Machine-learning estimates, not calculations

At the estimated r²SCAN+rVV10 level, FeAl₃Si₂ (001) [Pbcn] on a MgSe (100) [Fm-3m] substrate (remark: this method failed a lab check: work of separation) shows a W_sep of 0.9 J/m^2.

According to estimated r²SCAN+rVV10, LaYO₃ (110) [Pnma] on a CaH₂ (001) [Pnma] substrate has a W_sep of 1.2 J/m^2.

According to estimated r²SCAN+rVV10, Sr (10-11) [P6₃/mmc] on a BaAgP (0001) [P6₃/mmc] substrate (remark: this method failed a lab check: work of separation) has a W_sep of 1 J/m^2.

According to estimated r²SCAN+rVV10, C2/m CoGe(100) on Cmcm FeAl6(001) has a W_sep of 3 J/m^2.

At the estimated r²SCAN+rVV10 level, Gd₂BiO₂ (001) [I4/mmm] on a Cr (110) [Im-3m] substrate shows a W_sep of 2.7 J/m^2.

According to estimated r²SCAN+rVV10, RbCaF₃ (100) [Pm-3m] on a MgSe₂ (110) [Pa-3] substrate has a W_sep of 0.7 J/m^2.

According to estimated r²SCAN+rVV10, Pt₃Si (11-1) [C2/m] on a Mg (10-10) [P6₃/mmc] substrate has a W_sep of 3.1 J/m^2.

According to estimated r²SCAN+rVV10, Cu (111) on top of AlN (10−10) (remark: this method failed its lab check) has a W_sep of 2.1 J/m^2.

According to estimated r²SCAN+rVV10, BN (110) [F-43m] on a NaH (100) [Fm-3m] substrate has a W_sep of 0.5 J/m^2.

According to estimated r²SCAN+rVV10, Pm-3m ScRh3(110) on I4/mmm Bi2O2Se(103) (remark: this method failed a lab check: work of separation) has a W_sep of 2.1 J/m^2.

At the estimated r²SCAN+rVV10 level, DyH₂ (111) [Fm-3m] on a LaMg₂ (100) [Fd-3m] substrate shows a W_sep of 1.3 J/m^2.

At the estimated r²SCAN+rVV10 level, Cu₂SnTe₃ (010) [Imm2] on a V₃Sb (110) [Pm-3n] substrate shows a W_sep of 3.5 J/m^2.